{"formula": "Si3Ge(210) [diamond structure (310)] with a Ge(100) overlayer", "xc": "ML-r2SCAN+rVV10 with HSE06 band edges", "valence band discontinuity ΔEv (positive if higher in Ge) [eV]": 0.40}
{"formula": "ZnP2(001) with a LiI(110) overlayer", "xc": "ML-r2SCAN+rVV10 with HSE06 band edges", "valence band discontinuity ΔEv (positive if higher in LiI) [eV]": -1.18}
{"formula": "F-43m ZnSe(110) on I-42d AgInSe2(101)", "xc": "ML-r2SCAN+rVV10 with HSE06 band edges", "valence band discontinuity ΔEv (positive if higher in ZnSe) [eV]": -0.31}
{"formula": "NdNbO4(010) with an Ar(110) overlayer", "xc": "ML-r2SCAN+rVV10 with HSE06 band edges", "remark": "4f levels left out", "valence band discontinuity ΔEv (positive if higher in Ar) [eV]": -3.07}
{"formula": "BaZnOS(010) with an InGaN2(110) [wurtzite (10-10)] overlayer", "xc": "ML-r2SCAN+rVV10 with HSE06 band edges", "valence band discontinuity ΔEv (positive if higher in InGaN2) [eV]": 0.64}
{"formula": "Cu3VSe4(110) with a LiBr(110) overlayer", "xc": "ML-r2SCAN+rVV10 with HSE06 band edges", "valence band discontinuity ΔEv (positive if higher in LiBr) [eV]": -2.32}
{"formula": "CaPtO3(010) with an InGaSb2(100) [zincblende (110)] overlayer", "xc": "ML-r2SCAN+rVV10 with HSE06 band edges", "valence band discontinuity ΔEv (positive if higher in InGaSb2) [eV]": 1.46}
{"formula": "ScNiSb(110) with a LaSF(001) overlayer", "xc": "ML-r2SCAN+rVV10 with HSE06 band edges", "valence band discontinuity ΔEv (positive if higher in LaSF) [eV]": -2.55}
{"formula": "BP(111)B with a NaBr(100) overlayer", "xc": "ML-r2SCAN+rVV10 with HSE06 band edges", "valence band discontinuity ΔEv (positive if higher in NaBr) [eV]": -1.31}
{"formula": "ZnCr2O4(100) with a ThO2(110) overlayer", "xc": "ML-r2SCAN+rVV10 with HSE06 band edges", "valence band discontinuity ΔEv (positive if higher in ThO2) [eV]": -0.26}
{"formula": "Ba2HfS4(001) with a hexagonal MoTe2(0001) overlayer", "xc": "ML-r2SCAN+rVV10 with HSE06 band edges", "valence band discontinuity ΔEv (positive if higher in MoTe2) [eV]": 0.14}
{"formula": "SnO2(110) with an AgInSe2(101) overlayer, lattice match 3", "xc": "ML-r2SCAN+rVV10 with HSE06 band edges", "valence band discontinuity ΔEv (positive if higher in AgInSe2) [eV]": 2.75}
{"formula": "SiO2(100) [P41212] with a LiH(100) overlayer", "xc": "ML-r2SCAN+rVV10 with HSE06 band edges", "valence band discontinuity ΔEv (positive if higher in LiH) [eV]": 2.97}
{"formula": "MoSe2(0001) with a Bi2GeO5(110) overlayer", "xc": "ML-r2SCAN+rVV10 with HSE06 band edges", "valence band discontinuity ΔEv (positive if higher in Bi2GeO5) [eV]": -0.80}
{"formula": "P4/nmm PbBrF(001) on P42/mnm TiO2(100)", "xc": "ML-r2SCAN+rVV10 with HSE06 band edges", "valence band discontinuity ΔEv (positive if higher in PbBrF) [eV]": 0.73}
{"formula": "Pnma Ca2GeO4(101) on Fm-3m RbBr(100)", "xc": "ML-r2SCAN+rVV10 with HSE06 band edges", "valence band discontinuity ΔEv (positive if higher in Ca2GeO4) [eV]": 0.15}
{"formula": "P63/mmc MoS2(0001) on F-43m ZnSe(100), fit 2", "xc": "ML-r2SCAN+rVV10 with HSE06 band edges", "valence band discontinuity ΔEv (positive if higher in MoS2) [eV]": -0.45}
{"formula": "ScAlN2(110) [wurtzite (10-10)] with a CuGaO2(01-12) overlayer", "xc": "ML-r2SCAN+rVV10 with HSE06 band edges", "valence band discontinuity ΔEv (positive if higher in CuGaO2) [eV]": 0.45}
{"formula": "rhombohedral Ga2O3(0001) with an Ag2O3(010) overlayer, lattice match 2", "xc": "ML-r2SCAN+rVV10 with HSE06 band edges", "valence band discontinuity ΔEv (positive if higher in Ag2O3) [eV]": 0.12}
{"formula": "GaS(0001) with a Ba3Nb2O8(0001) overlayer", "xc": "ML-r2SCAN+rVV10 with HSE06 band edges", "valence band discontinuity ΔEv (positive if higher in Ba3Nb2O8) [eV]": 0.39}
{"formula": "SrF2(110) with a SrBi2Ta2O9(100) overlayer", "xc": "ML-r2SCAN+rVV10 with HSE06 band edges", "valence band discontinuity ΔEv (positive if higher in SrBi2Ta2O9) [eV]": 2.29}
{"formula": "KMgF3(100) with a SrCuAs(10-10) overlayer", "xc": "ML-r2SCAN+rVV10 with HSE06 band edges", "valence band discontinuity ΔEv (positive if higher in SrCuAs) [eV]": 6.72}
{"formula": "P-3m1 Li2CeN2(0001) on I4/mmm Ba2HfS4(101)", "xc": "ML-r2SCAN+rVV10 with HSE06 band edges", "valence band discontinuity ΔEv (positive if higher in Li2CeN2) [eV]": 0.64}
{"formula": "InP(110) with a Bi2Se3(0001) overlayer, lattice match 3", "xc": "ML-r2SCAN+rVV10 with HSE06 band edges", "valence band discontinuity ΔEv (positive if higher in Bi2Se3) [eV]": -0.38}